Estimates, from a fitted model

# ML-estimated thermal conductivity [W/(m K)]; ML-estimated heat of formation [eV/atom]; ML-estimated rigidity [GPa]; ML-estimated Young's modulus E [GPa]
SrRuO1.8S1.2, 2.85, -1.77, 43.7, 120
BeSiAs2, 63, -0.29, 60, 140
Mg2Sn0.06Ge0.94, 4.76, -0.36, 45.3, 100
Cd3Ni3Sb4, 34.9, -0.20, 32.9, 90
Al3Ag2PSe8, 0.73, -0.65, 18.2, 47
ordered BaTe0.25S0.75, 3.06, -2.31, 23.7, 59
BaBe2Sb2 (P-3m1, #164), 4.53, -0.49, 33.8, 80
Nb2GaSb3, 10.7, -0.39, 76, 190
Ti3MnPb3O11, 1.40, -2.41, 40.0, 100
Zr0.97Sb1.2As0.8, 4.81, -0.81, 57, 140
Te0.85Se0.15, 1.29, -0.04, 15.4, 41
Li6Sb2Fe, 2.51, -0.52, 27.1, 65
BaLi2Mg3SnTe7, 0.82, -1.02, 13.8, 35
CGe2, 70, 0.23, 104, 240
Nb3PdS6, 3.58, -1.13, 38.3, 100
Hg9BiS12I6F15, 0.60, -1.01, 9.1, 23
Na2PtS2, 1.92, -0.97, 17.0, 44
Sn0.997Se0.2Te0.8 (Pnma), 1.26, -0.32, 20.6, 56
Ba4Sr2Al3F21 (P2_12_12_1, #19), 1.55, -4.13, 29.3, 72
CaZnC2S6, 1.45, -0.68, 14.8, 39
platinum triiodide (PtI3), 1.31, -0.22, 9.6, 25
RhOBr, 9.5, -0.74, 23.1, 58
Sc3B5O12, 14.0, -3.23, 109, 280
NbCuN, 18.6, -0.65, 106, 270